Estimated by a model fitted to DFT

Q: What does ML-HSE06 give for a complex of beryllium replacing a hafnium atom and niobium in place of one hafnium atom in monoclinic HfO2 in P21/c (remark: shallow levels aren't counted)?
A: The transition level below conduction band (-1/-2) is 1.38 eV.

Task: estimate the estimated HSE result for a pair made of vanadium in an interstitial position and a vacant Ge site in alpha-quartz GeO2 (remark: shallow levels aren't counted).
Answer: trap depth Ec − Et (2+/+) 4.63 eV

Task: estimate the surrogate HSE06 result for substitutional P on the O site adjacent to a single Li atom replacing Cu in cuprite Cu2O (remark: shallow levels aren't counted).
Answer: charge transition level (+1/0) below the conduction band minimum 1.64 eV

Task: estimate the estimated HSE06 result for a vanadium interstitial defect paired with a Cr interstitial defect in Ge (remark: shallow levels aren't counted).
Answer: (2+/+) charge transition level below the CBM 0.6 eV